Machine-learning estimates, not calculations

ML-predicted HSE06 run on monoclinic HfO2 in P21/c, In on Hf's site next to interstitial Be (remark: shallow levels aren't counted) finished: transition level ε(+1/-1) measured from the VBM = 4.62 eV